Within ML-r2SCAN on a learned potential's paths, La migration by the vacancy mechanism in LaTe2RhS2O11 (I41md) (charge: 3, path: the easiest) is found to have a migration barrier of 2.7 eV.
Interstitial sodium diffusion in Na2Mg(NO3)4 (P2_1/c, No. 14) (ion charge: 1, path: the easiest) was studied in ML-r2SCAN on a learned potential's paths, where its migration barrier equals 0.5 eV.
Interstitial copper diffusion in BaSc3Mn2Cu3Bi6 (P-1, No. 2) (ion charge: 3, path: the easiest) was studied in ML-r2SCAN on a learned potential's paths, where its migration barrier equals 0.4 eV.
O migration by the vacancy mechanism in Mg2Ge3O8 (P4332) (charge: -2, path: the easiest) was studied in ML-r2SCAN on a learned potential's paths, where its migration barrier equals 1.0 eV.
Ruthenium vacancy (V_Ru) diffusion in La2NiRu10 (I4/mmm, No. 139) (path: the easiest) was studied in ML-r2SCAN on a learned potential's paths, where its migration barrier equals 1.6 eV.
Sulfur vacancy (V_S) diffusion in SrHgS2 (R32, No. 155) (ion charge: -2, path: the easiest) was studied in ML-HSE06 on a learned potential's paths, where its migration barrier equals 0.7 eV.
Within ML-HSE06 on a learned potential's paths, fluorine vacancy (V_F) diffusion in Ba4Mg(CN2)4F2 (P2_1/c, No. 14) (ion charge: -1, path: the easiest) is found to have a migration barrier of 1.8 eV.
Ag migration by the vacancy mechanism in AgGaS2 (R-3m) (path: the easiest) was studied in ML-r2SCAN on a learned potential's paths, where its migration barrier equals 0.2 eV.
Oxygen vacancy (V_O) diffusion in Cs2Rb2Hf3Zr3O2F24 (P2/m, No. 10) (ion charge: 2, path: the easiest) was studied in ML-HSE06 on a learned potential's paths, where its migration barrier equals 1.3 eV.
Barium vacancy (V_Ba) diffusion in Ba6Zn2MnHfMo2O18 (I4/mmm, No. 139) (ion charge: 1, path: the easiest) was studied in ML-HSE06 on a learned potential's paths, where its migration barrier equals 3.5 eV.
Iron vacancy (V_Fe) diffusion in L12 Fe3Ge (path: the easiest) was studied in ML-r2SCAN on a learned potential's paths, where its migration barrier equals 1.0 eV.
Ca migration by the vacancy mechanism in CaGe2O5 (P-1) (charge: 2, path: the easiest) was studied in ML-HSE06 on a learned potential's paths, where its migration barrier equals 3.2 eV.